tetragonal ScMg₁₄Zr [P4/mmm, No. 123], (1 0 1) slab by ML-r²SCAN -> work function 3.65 eV
monoclinic Nd₂CuTe₄ [P2₁, No. 4], (1 0 -1) slab by ML-r2SCAN+rVV10 -> surface energy per unit area 0.59 J/m²
Ga₀.₆₈₇₅In₀.₃₁₂₅As/In₀.₂₅Al₀.₇₅As₀.₈₇₅P₀.₁₂₅ heterojunction on a (001) GaAs₀.₂₅Sb₀.₇₅ substrate by ML-HSE06 + spin-orbit coupling (remark: this method failed a lab check) -> conduction band offset of In₀.₂₅Al₀.₇₅As₀.₈₇₅P₀.₁₂₅ with respect to In₀.₃₁₂₅Ga₀.₆₈₇₅As 0.79 eV
amorphous 87.6SiO₂–12.4Y₂O₃ (mol%) by ML-r²SCAN (remark: a learned potential made the glass) -> zero-frequency dielectric constant 6.32
rhombohedral ZnAl₄P₄Se [R3m, No. 160] by ML-r2SCANh (remark: without LO-TO splitting) -> top zone-centre optical mode 474 cm^-1
β-Ga₂O₃/β-Al₀.₇₅In₀.₅Ga₀.₇₅O₃ heterojunction on a (001) β-In₀.₂₅Ga₁.₇₅O₃ substrate by an ML model of a dielectric-dependent hybrid + spin-orbit coupling (remark: this method failed a lab check) -> valence band offset of β-Ga₂O₃ with respect to β-Al₀.₇₅In₀.₅Ga₀.₇₅O₃ -0.02 eV
orthorhombic Zn₂InNS₂ [Imm2, No. 44] by ML-r2SCAN+rVV10 -> effective mass (holes) 0.71 m_e
tetragonal Ta₉VO₂₅ [I-4, No. 82], Cl(O) by ML-r2SCAN with HSE06 band edges (remark: further charges may be stable) -> transition level ε(+/0) measured from the VBM 2.90 eV
orthorhombic Bi₂GeO₅ [Cmc2₁, No. 36], (1 1 0) slab by ML-r2SCAN+rVV10 -> valence band maximum below the vacuum level 5.55 eV
monoclinic Zr₅Mn₄Pb₆F₄₀ [P2₁/m, No. 11] by ML-r2SCAN+rVV10 -> effective mass (holes) 36 m_e
a-In₂₈Ga₇B₂₁Se₄₄ by ML-r2SCAN+rVV10 (remark: a learned potential made the glass) -> Young's modulus 38.4 GPa
Be₄B/Ge(111) interface by ML-r2SCAN with HSE06 band edges (remark: this method failed a lab check) -> electron Schottky barrier 0.54 eV